Rough figures, taken from calculations and perturbed at random.

For a system consisting of Sb in place of P at the interface of In0.5Al0.5P on In0.5Ga0.5P(001) (1.55×10¹⁴ per cm²), the approximate r²SCAN solute energy within In0.5Al0.5P referenced to that within In0.5Ga0.5P is 0.22 eV.
Within the approximate r²SCAN approximation, the solute energy within Al0.25Ga0.75N referenced to that within GaN for iron sitting on aluminum or gallium sites where the Al0.25Ga0.75N layer meets the underlying GaN(0001) (2.85·10¹⁴ at./cm²) takes the value -0.01 eV.
Note on Be_Ge or Be_Si at the Ge/Si(001) interface (1.69·10¹⁴ at./cm²): impurity energy in bulk germanium relative to bulk silicon with approximate HSE is about -1.4 eV.
Evaluating the energy to move the dopant from the silicon interior to the Si0.5Ge0.5 interior for O as an interstitial at the interface of Si0.5Ge0.5 on Si(111) (1.95×10¹⁴ per cm²) (remark: the alloy is an ordered stand-in) with approximate r²SCAN gives -0.30 eV.
